Machine-learning estimates, not calculations

ML-estimated HSE06 run on 4H-SiC, Cl_i-Si_i complex (remark: shallow levels aren't counted) finished: energy of the +3/+1 transition above the valence band top = 1.06 eV
ML-estimated DFT-HSE06 run on monoclinic HfO2, pair made of an interstitial H atom and an interstitial vanadium atom (remark: shallow levels aren't counted) finished: transition level above valence band (-1/-2) = 5.22 eV
ML-HSE06 run on α-Al2O3, Ta_Al substitution next to a C_i interstitial (remark: shallow levels aren't counted) finished: +6/+4 charge-state transition energy above the VBM = 1.37 eV